Ag3Al4Ge2LiS24Zr6 in C2/c, No. 15
functional: ML-r²SCAN
mh*: 2.4 mₑ

palladium vanadium oxide PdVO3 in P-1, No. 2
functional: ML-r2SCAN+U, with HSE06's ε∞
static k value: 18

lutetium scandium gallium nitride LuScGa3N5 in P63/mmc, No. 194
functional: ML-r²SCAN
mh*: 1.0 mₑ

monoclinic arsenic telluride (100) on top of monoclinic aluminum niobate (110)
functional: ML-r2SCAN+rVV10 with HSE06 band edges
valence band offset Ev(As2Te3) − Ev(AlNbO4): 2.9 eV

barium aluminum tungsten oxide Ba3Al2WO9 in P63/mmc, No. 194, (11-20) facet
functional: ML-r2SCAN+U
surface energy γ: 1.1 J/m²

monolayer h-BN on RuAl(110)
functional: ML-r2SCAN+rVV10 with HSE06 band edges
remark: this method failed a lab check
Ec − EF at the interface: 3.0 eV

Co3O15P4Ti8 in C2/m, No. 12, (11-1) facet
functional: ML-r²SCAN
surface energy γ: 0.9 J/m²

strontium tin antimonide SrSn3Sb4 in Pnma, No. 62, paired Sb-on-Sn and Sn-on-Sb antisites, charge: 0
functional: ML-r2SCAN+rVV10
energy cost of swapping two nearby atoms: 0.2 eV